Surrogate-model predictions for possibly hypothetical materials:

Compound & Symmetry & Case & Method & Remark & Result \\
\hline
GaRh$_4$O$_8$ & F$\bar{4}$3m & - & ML-hybrid DFT (HSE06) & - & estimated band gap 0.00 eV \\
Sr$_{0.5}$Pb$_{0.5}$HfO$_3$/SrZr$_{0.75}$Hf$_{0.25}$O$_3$ heterojunction (substrate: PrScO$_3$(001)) & - & - & an ML model of a dielectric-dependent hybrid + spin-orbit coupling & this method failed a lab check & hole barrier from the first layer into the second 1.29 eV \\
BaThS3 & Cmcm & (130) surface & ML-DFT (r2SCAN) & - & surface energy 0.50 J/m2 \\
(22$\bar{1}$)-oriented Ca$_3$Nb$_3$Ga$_{12}$Mo$_4$S$_9$ surface & P2 & - & ML-DFT (r2SCAN) & - & work function 4.00 eV \\